Estimates from a network trained on simulations for materials that may not exist

melt-quenched amorphous Zn-Sn-Ga-Si-O (cation ratio Zn:Sn:Ga:Si = 33:33:21:13) was studied in ML-r2SCAN+rVV10 (remark: a learned potential made the glass), where its modulus of elasticity in tension equals 107 GPa. Within ML-r2SCAN+rVV10, melt-quenched amorphous Zr18Si11.9Ba6.1O60.1N3.8 (remark: a learned potential made the glass) is found to have a modulus of elasticity in tension of 88 GPa. Within ML-r2SCAN+rVV10, melt-quenched amorphous Si-La-Zn-O (cation ratio Si:La:Zn = 75:19:6) (remark: a learned potential made the glass) is found to have a modulus of elasticity in tension of 67 GPa. Within ML-r2SCAN+rVV10, amorphous Si40Hf33Zr27 oxide (remark: a learned potential made the glass) is found to have a modulus of elasticity in tension of 100 GPa. melt-quenched amorphous Hf26.1Sc9.7O59.1N5.1 was studied in ML-r2SCAN+rVV10 (remark: a learned potential made the glass), where its modulus of elasticity in tension equals 150 GPa. Within ML-r²SCAN, a-Ta-Co-Fe (33 at.% Co and 24 at.% Fe, balance Ta) (remark: a learned potential made the glass; the modulus is about 15% above a fully relaxed glass's) is found to have a modulus of elasticity in tension of 158 GPa. amorphous Ta55Mg25Hf20 oxide was studied in ML-r2SCAN+rVV10 (remark: a learned potential made the glass), where its modulus of elasticity in tension equals 111 GPa. melt-quenched amorphous Se-P-As (26 at.% P and 4 at.% As, balance Se) was studied in ML-r2SCAN+rVV10 (remark: a learned potential made the glass), where its modulus of elasticity in tension equals 13.8 GPa. Within ML-r2SCAN+rVV10, melt-quenched amorphous Se-Ge-Te-Sb (28 at.% Ge, 24 at.% Te and 17 at.% Sb, balance Se) (remark: a learned potential made the glass) is found to have a modulus of elasticity in tension of 23.1 GPa. Within ML-r2SCAN+rVV10, amorphous Ge19Ti81 (remark: a learned potential made the glass) is found to have a modulus of elasticity in tension of 116 GPa. amorphous Ge25Ga19Se56 was studied in ML-r2SCAN+rVV10 (remark: a learned potential made the glass), where its modulus of elasticity in tension equals 31.0 GPa. melt-quenched amorphous Si-Na-Al-O (cation ratio Si:Na:Al = 56:32:12) was studied in ML-r2SCAN+rVV10 (remark: a learned potential made the glass), where its modulus of elasticity in tension equals 56 GPa.